Properties predicted by machine learning for real and hypothetical materials (not first-principles results).

When C5H10N3O4P (space group P-1, No. 2) is calculated with ML-r2SCAN+rVV10, the bulk elastic modulus is 18.0 GPa.
We ran ML-r2SCAN on CaHfTaIr2 (space group I-4m2, No. 119) and found that its bulk elastic modulus is 146 GPa.